These calculated values have been blurred a little, so none is exact

Calculations on the F_O substitutional defect paired with Mg at a site normally held by Hf at nearest-neighbour distance in HfO2 (space group Pca21) with approximate HSE06 (remark: the host may rearrange around F_O–Mg_Hf(+2); a lower state of F_O–Mg_Hf(+2) may be missing; the host may rearrange around F_O–Mg_Hf(+1)) yield a location of ε(+2/+1) above the valence band edge of 0.26 eV. Calculations on a complex of a vacancy on the Zn site and a vacant Zn site in zinc-blende ZnSe (space group F-43m) with approximate HSE06 (remark: v_Zn–v_Zn can rearrange into a lower defect) yield a -3/-4 ionization level above the VBM of 2.45 eV. With approximate HSE06, we obtain for the nearest-neighbour configuration of C on the N sublattice and the O monovacancy in orthorhombic Si2N2O a thermodynamic 0/-1 level above the valence band of 2.7 eV. Calculations on the V_Mo-V_Mo complex in 2H-MoS2 (space group P63/mmc) with approximate HSE06 (remark: v_Mo–v_Mo(-3) may not be converged; v_Mo–v_Mo can rearrange into a lower defect) yield a transition level above valence band (-2/-3) of 1.62 eV. With approximate HSE06, we obtain for N on the O sublattice adjacent to the S_O substitutional defect in α-quartz SiO2 (space group P3221) a 0/-1 level relative to the VBM of 3.15 eV. Calculations on interstitial H beside a missing Al atom in wurtzite AlN with approximate HSE06 yield a transition level above valence band (0/-1) of 2.04 eV. Calculations on an Al_Sc substitution next to a H_i interstitial in cubic Sc2O3 (space group Ia-3) with approximate HSE06 (remark: Al_Sc–H_i(-1) is lower with its parts further apart) yield a +1/-1 level relative to the VBM of 4.44 eV. Calculations on Al on Ge's site next to N on O's site in rutile GeO2 with approximate HSE06 (remark: Al_Ge–N_O(+4) may not be converged; Al_Ge–N_O(+3) has rearranged away from the named sites) yield a (+4/+3) level measured from the valence band maximum of 0.67 eV. Calculations on the first-neighbour pair formed by the Mg-on-C substitution and Sn occupying one C site in cubic diamond (C) with approximate HSE06 yield a thermodynamic +2/+1 level above the valence band of -0.2 eV. Calculations on Re on the W site in 2H-WSe2 (space group P63/mmc) with approximate HSE06 (remark: the donor level of Re_W is probably too deep) yield a E(+1/0) − E_VBM of 1.13 eV. With approximate HSE06, we obtain for lanthanum replacing a zirconium atom paired with magnesium on the zirconium site in baddeleyite (ZrO2) (remark: the host may rearrange around La_Zr–Mg_Zr(+1); a lower state of La_Zr–Mg_Zr(+1) may be missing; the host may rearrange around La_Zr–Mg_Zr(0)) a +1/0 ionization level above the VBM of 0.3 eV. Calculations on Be substituting for B with Be occupying one B site as its nearest neighbour in zinc-blende BN with approximate HSE06 yield a -1/-2 level, VBM-referenced of 1.38 eV. Calculations on As on N's site next to interstitial N in wurtzite GaN with approximate HSE06 (remark: As_N–N_i(+3) has rearranged away from the named sites) yield a transition level above valence band (+3/+1) of 1.05 eV. With approximate HSE06, we obtain for a vacancy of O next to interstitial H in tetragonal rutile SnO2 (remark: the atom fills the vacancy) a ε(+3/+1) − E_V of 1.86 eV. Calculations on a complex of substitutional Zn on the Cu site and Mg at a site normally held by Cu at nearest-neighbour separation in cuprite (Cu2O) with approximate HSE06 (remark: the host may rearrange around Mg_Cu–Zn_Cu(+1); the host may rearrange around Mg_Cu–Zn_Cu(0)) yield a transition level above valence band (+1/0) of 0.73 eV. With approximate HSE06, we obtain for a single Si atom replacing N and O substituting for N on neighbouring sites in β-Si3N4 a position of the 0/-1 level above the VBM of 4.22 eV. Calculations on the F_O-V_O complex in cubic Y2O3 with approximate HSE06 yield a transition level for +2/+1 relative to the VBM of 3.28 eV. With approximate HSE06, we obtain for a nearest-neighbor pair of a V_Zn vacancy and the zinc vacancy in crystalline InGaZnO4, with Ga and Zn ordered in rows (remark: v_Zn–v_Zn(-4) may not be converged; v_Zn–v_Zn can rearrange into a lower defect) a ε(-3/-4) − E_V of 2.37 eV. Calculations on the Si_Hf-Ta_Hf complex in HfZrO4 (space group Pc) (an ordered alloy) with approximate HSE06 (remark: some electrons of Si_Hf–Ta_Hf(-2) may be the host's own) yield a ε(-1/-2) above the valence band maximum of 5.03 eV. Calculations on the nearest-neighbour configuration of a single Mg atom replacing Ga and the Zn_Ga substitutional defect in β-Ga2O3 with approximate HSE06 yield a 0/-1 thermodynamic level (from VBM) of 1.09 eV. Calculations on substitutional P on the Ge site paired with a single H interstitial at nearest-neighbour distance in α-Ge with approximate HSE06 (remark: at or just beyond a band edge in HSE06) yield a transition level above valence band (+2/0) of -0.11 eV. Calculations on the 1NN complex of Pt occupying one Si site with a single S atom replacing Si in diamond cubic Si with approximate HSE06 yield a location of ε(0/-2) above the valence band edge of 1.39 eV. With approximate HSE06, we obtain for a Si_Al substitution next to substitutional Y on the Al sublattice in alpha-Al2O3 a transition level above valence band (+1/-1) of 6.33 eV. With approximate HSE06, we obtain for the Mg_Al-V_O pair in rhombohedral perovskite LaAlO3 a transition level above valence band (0/-1) of 3.67 eV.